LaZn2NbN4 in Pmn21, (230) surface, from the bulk band edges by ML-DFT-r2SCAN -> ionization potential 4.0 eV